Compound; Symmetry; Method; Result
Mo(110) on Ca-ended CaSnO3(010) (orthorhombic perovskite structure); -; ML-r2SCAN+rVV10 with HSE06 band edges; electron barrier 0.07 eV
TcLi₈O₆; R3̄, no. 148; ML-r2SCAN and HSE06; electronic permittivity 3.37